Neural-network predictions.

[ML-DFT-r2SCAN] Ni5Sn4Pd9Pt15Rh3Au12 (#123): σ_abs/V for a small spherical nanoparticle in water at λ = 700–1350 nm = 3.59 μm²/μm³